ML-r2SCAN+rVV10 gives the monoclinic ZnSiO₃(110)/orthorhombic BeSiN₂(010) interface, fit 2 (remark: this method failed a lab check) a work of separation of 1.76 J/m².